Machine-learning estimates, not calculations

Compound	Method	Remark	Interface separation energy [J/m2]
tetragonal Zr₂Si(101) grown on NaCl-type GdSb(100)	ML-estimated r²SCAN+rVV10	-	2.12
1T-PtTe₂(0001) grown on tetragonal TiSb₂(101)	ML-estimated r²SCAN+rVV10	-	0.73
Pm-3m ZrRh3(100) on I4/mcm Zr2Ni(211)	ML-estimated r²SCAN+rVV10	-	5.08
Pnma HfSi(210) on Pmmn Cu3Al(001)	ML-estimated r²SCAN+rVV10	-	2.59
P63/mmc Pr(0001) on Pm-3m YZn(110)	ML-estimated r²SCAN+rVV10	-	1.94
CsCl-type YAg(111) grown on rhombohedral Bi₂Te₃(0001)	ML-estimated r²SCAN+rVV10	this method failed a lab check: work of separation	2.31
orthorhombic Zr₃AlN(021) grown on cubic PtAl(100)	ML-estimated r²SCAN+rVV10	-	3.47
β-MoTe₂(001) grown on cubic NbO(100)	ML-estimated r²SCAN+rVV10	-	1.54
body-centered cubic K(110) grown on monoclinic La₂SiO₅(010)	ML-estimated r²SCAN+rVV10	this method failed a lab check: work of separation	0.55
tetragonal Ta₃B₂(111) grown on B2 TbZn(100)	ML-estimated r²SCAN+rVV10	-	3.82
R-3m PtCoO2(01-12) on P-3m1 Ta2C(0001)	ML-estimated r²SCAN+rVV10	-	4.45
I41/amd WB(001) on Fm-3m NdTe(100)	ML-estimated r²SCAN+rVV10	-	2.03
Co2Si-type Ni₂Ge(001) grown on cubic Fe₄N(100)	ML-estimated r²SCAN+rVV10	-	4.37
ε-Ni₃N(0001) grown on hexagonal ZrB₂(10-11)	ML-estimated r²SCAN+rVV10	-	4.46
rhombohedral RbSmO₂(10-14) grown on cuprite Cu₂O(110)	ML-estimated r²SCAN+rVV10	-	1.27
NaCl-type NdSb(100) grown on cubic LaZn(111)	ML-estimated r²SCAN+rVV10	-	1.39